## Ca5Al6O14 [P21/c]
ML-HSE06 hybrid DFT results
electronic polarisability: 29.4 Å³ per formula unit

## Mn2TiO6 [C2/m]
ML-r2SCAN+U+rVV10 and HSE06 results
electronic polarisability: 14.4 Å³ per formula unit